## Ni3Pt6InSn2Sb6 [P-62m]
ML-r2SCAN results
ε$_{1}$ at 633 nm: -1.8

## cubic Mo$_{7}$NbN$_{8}$ [No. 225], (1 1 0) surface plane
ML-r2SCAN results
direction-averaged surface stress (tensile positive): 1.72 N/m

## cubic InTiGd$_{2}$ [No. 225]
ML-r2SCAN results
ε″ (interband, 5 eV): 6.60

## Cu4Zn3Al2 [P-3m1]
ML-r2SCAN results
ε″ (interband, 1.25 eV): 5.40

## monoclinic VLaO$_{2}$(O$_{2}$) [No. 8]
ML-r2SCAN results
energy separation to the next conduction band of the same spin: 0.10 eV

## VNi4Cu3 [I4/mmm]
ML-r2SCAN results
ε″ (interband, 1.25 eV): 58.6

## orthorhombic Hf$_{2}$VP [No. 65]
ML-r2SCAN results
remark: probably metallic, and in good metals electrons carry most of the heat
κ$_{ph}$,min: 0.90 W/mK

## trigonal BaIr$_{2}$Ga$_{2}$ [No. 154]
ML-HSE06 results
predicted E$_{gap}$ with SO coupling: 0.08 eV

## HfMgBi4Sb8O30 [P-1]
ML-r2SCAN+SOC results
electronic band gap at the r2SCAN+SOC level: 2.20 eV

## monoclinic La$_{2}$GaMg$_{3}$ [No. 8]
ML-r2SCAN results
DOS at E$_{F}$: 0.64 per eV per atom

## monoclinic Se$_{8}$H$_{12}$N$_{2}$MgO$_{4}$S$_{2}$ [No. 4]
ML-r2SCAN+rVV10 results
Debye temperature θ$_{D}$: 236 K

## orthorhombic CaGaIr [No. 62]
ML-r2SCAN results
ε$_{1}$ at 633 nm: 0.1

## rhombohedral SrNi$_{2}$Cu [No. 160]
ML-r2SCAN results
E: 87 GPa

## Hf (0001) (P6$_{3}$/mmc)/Ga$_{2}$AsP (100) (P$\bar{4}$m2) [zincblende (110)] interface
ML-r2SCAN+rVV10 results
smallest cross-interface atomic separation: 2.53 Å

## rhombohedral MgIn$_{4}$P$_{4}$S [No. 160]
ML-r2SCAN and r2SCAN+rVV10 results
reflectivity below the band gap: 0.227

## orthorhombic YBi$_{3}$O$_{4}$F$_{4}$ [No. 25]
ML-r2SCAN shifted to the HSE06 gap+SOC results
theoretical maximum power conversion efficiency of a 0.5 μm thick solar cell from direct absorption: 0.5 %